# Surrogate-model predictions (not simulated directly)

Calculations on amorphous (ZnO)0.556(SiO2)0.374(Ta2O5)0.07 with ML-r2SCAN+rVV10 (remark: a learned potential made the glass) yield a formation energy relative to the pure elements of -2.40 eV atom⁻¹.
Calculations on the junction between AlxGa1−xAs (x = 0.375) and In0.25Al0.375Ga0.375P on a (001) GaAs substrate with ML-HSE06 + SOC (remark: this method failed a lab check) yield an E_c(second layer) - E_c(first layer) of -0.23 eV.